UCa2Li2S6 in Aem2 | ML-r²SCAN + SOC | valence-band spin splitting Δv 1.13 meV
W3HfScC5 in Pmm2 | ML-DFT-r2SCAN | product of electrical resistivity ρ and carrier mean free path λ 21.5 ×10⁻¹⁶ Ω m²
Ir2Ni5V2 in P-1 | ML-DFT-r2SCAN | formation energy E_f calculated with spin–orbit coupling (SOC) -0.23 eV atom⁻¹
Fe2MgGeC in P4/mmm | ML-DFT-r2SCAN | wavelength of the reflectance dip 468 nm
CuO2PH2Br in P-1 | ML-r²SCAN+rVV10 | elastic stiffness C13 15 GPa
IrLa4Sb in I4/m | ML-DFT-r2SCAN | interband imaginary permittivity ε″ at 0.5 eV 68
Pd2MgRb2O6 in C2/m | ML-r²SCAN shifted to the HSE06 gap | estimated offset of the absorption onset above the band gap 0.173 eV
SnGa2Ba2 in Cmcm | ML-DFT-r2SCAN | E_coh (SOC) 3.14 eV atom⁻¹